ML-r2SCAN+rVV10 predicts that a-As8Sb42S50 (remark: a learned potential made the glass) has an E_form of -0.13 eV per atom.

ML-r2SCAN+rVV10 predicts that amorphous In85Ni15 alloy (1.898 g/cm3) (remark: a learned potential made the glass) has an E_form of 0.01 eV per atom.